Machine-learning estimates, not calculations

ML-r2SCAN+rVV10 run on tetragonal LaCuOS(001)/cubic InAs(100) interface finished: work of separation W_sep = 1.4 J/m²
ML-r2SCAN+rVV10 run on cubic YB₆(110)/orthorhombic CaAg(001) interface finished: work of separation W_sep = 2.7 J/m²
ML-r2SCAN+rVV10 run on hexagonal Tc(0001)/tetragonal WSi₂(001) interface finished: work of separation W_sep = 4.5 J/m²
ML-r2SCAN+rVV10 run on fcc Au(100)/stannite Cu₂CdSnTe₄(001) interface (remark: this method failed a lab check: work of separation) finished: work of separation W_sep = 1.1 J/m²
ML-r2SCAN+rVV10 run on cubic ScPt₃(100)/tetragonal Ba₂Nb₅O₉(001) interface finished: work of separation W_sep = 2.3 J/m²
ML-r2SCAN+rVV10 run on Sn(100) on a HfSi₂(101) substrate (remark: this method has passed no lab check, and failed one on pairs that react) finished: work of separation W_sep = 1.5 J/m²
ML-r2SCAN+rVV10 run on Al₃Sc(111) on a corundum-type Al₂O₃(0001) substrate (remark: this method failed a lab check: a work of adhesion's change between two substrates) finished: work of separation W_sep = 1.2 J/m²
ML-r2SCAN+rVV10 run on tetragonal MgF₂(101)/cubic BP(110) interface finished: work of separation W_sep = 0.7 J/m²
ML-r2SCAN+rVV10 run on Pm-3m HoTl(110) on P6/mmm TaB2(10-11) finished: work of separation W_sep = 2.4 J/m²
ML-r2SCAN+rVV10 run on I4mm BaSrTi2O6(110) [perovskite (100)] on Pnma CaTiO3(010) finished: work of separation W_sep = 2.9 J/m²
ML-r2SCAN+rVV10 run on L-Mg₂NF(001)/hexagonal YCuO₂(11-20) interface finished: work of separation W_sep = 1.4 J/m²
ML-r2SCAN+rVV10 run on rhombohedral MoB₂(10-14)/rock-salt MgO(100) interface (remark: this method failed a lab check: work of separation) finished: work of separation W_sep = 1.2 J/m²
ML-r2SCAN+rVV10 run on rock-salt InTe(111)/tetragonal MnAl(001) interface finished: work of separation W_sep = 1.8 J/m²
ML-r2SCAN+rVV10 run on hexagonal PtSn(10-10)/FeB-type ZrGe(110) interface finished: work of separation W_sep = 2.1 J/m²
ML-r2SCAN+rVV10 run on P63/mmc Zr(10-11) on I-42d CuInSe2(101) (remark: this method failed a lab check: work of separation) finished: work of separation W_sep = 2.8 J/m²
ML-r2SCAN+rVV10 run on cubic YB₆(110)/rhombohedral RbSmO₂(10-11) interface (remark: this method failed a lab check: work of separation) finished: work of separation W_sep = 1.5 J/m²
ML-r2SCAN+rVV10 run on hexagonal Zn(10-10)/tetragonal SnO₂(101) interface (remark: this method failed a lab check: work of separation) finished: work of separation W_sep = 1.2 J/m²
ML-r2SCAN+rVV10 run on Ir(111) on a B-ended ZrB₂(0001) substrate (remark: this method has passed no lab check, and failed one on pairs that react) finished: work of separation W_sep = 5 J/m²
ML-r2SCAN+rVV10 run on Pmc21 ScAlN2(010) [wurtzite (10-10)] on Pnma LaYO3(100) finished: work of separation W_sep = 1.8 J/m²
ML-r2SCAN+rVV10 run on 1:2 ordered perovskite Ba₃MgNb₂O₉(01-11)/cubic BaO(100) interface finished: work of separation W_sep = 2.7 J/m²
ML-r2SCAN+rVV10 run on orthorhombic CaAg(001)/fcc Pt(111) interface finished: work of separation W_sep = 3.3 J/m²
ML-r2SCAN+rVV10 run on tetragonal Sn(110)/cubic HfRu(111) interface finished: work of separation W_sep = 3.9 J/m²
ML-r2SCAN+rVV10 run on Pt₃Sn(111) on a MoSi₂(001) substrate (remark: this method has passed no lab check, and failed one on pairs that react) finished: work of separation W_sep = 3.6 J/m²
ML-r2SCAN+rVV10 run on Fm-3m Rh(110) on P4mm PbTiO3(210) (remark: this method failed a lab check: work of separation) finished: work of separation W_sep = 1.9 J/m²